Crystal & Space group & Theory & Remark & Result \\
\hline
amorphous Si47Al32Hf21 oxide & - & ML-r²SCAN with HSE06's shift & a learned potential made the glass; this method failed a lab check & estimated Tauc gap 6.16 eV \\
triclinic ZrVCrNiGe2(2-30) surface & P-1 & ML-DFT (PBEsol) & - & work function 4.32 eV \\
orthorhombic Y2AsRhAl & Imm2 & ML-r2SCAN meta-GGA & - & shear modulus 45.5 GPa \\
Sc4O & I41/amd & ML-r²SCAN+rVV10 & - & shear modulus 46.6 GPa \\
Mg10Mn13Si18 & I-43m & ML-r2SCAN meta-GGA & - & shear modulus 72 GPa \\
tetragonal Rb3Hg2F7 & I4/mmm & ML-PBEsol+U & without LO-TO splitting & top optical phonon 413 cm⁻¹ \\
single-layer phosphorene/RuAl(110) & - & ML-r²SCAN+rVV10 & - & unrelaxed work of separation 3.83 J/m² \\
I4/mcm CoSn2(110) on Ia-3 In2O3(100) & - & ML-r²SCAN+rVV10 & this method failed a lab check & work of separation 1.76 J/m² \\
hafnium zirconium lutetium oxynitride glass (Zr/(Hf+Zr+Lu) = 0.35, Lu/(Hf+Zr+Lu) = 0.21, N/(N+O) = 0.49) & - & ML-r²SCAN with HSE06's shift & a learned potential made the glass; this method failed a lab check & estimated Tauc gap 3.13 eV \\
monoclinic Ca2Te3O8(31-1) surface & C2/m & ML-RPBE & - & adsorption energy of O by RPBE 2.65 eV \\
film of Pt(001) on HfSi2(101) & - & ML-r²SCAN+rVV10 & this method failed a lab check & work of separation 4.88 J/m² \\
Al0.125Ga0.875As0.125P0.875/GaAs1−xPx (x = 0.4375), pseudomorphic on AlP(001) & - & ML-HSE06 with spin–orbit coupling & this method failed a lab check & electron barrier from the first layer into the second 0.09 eV \\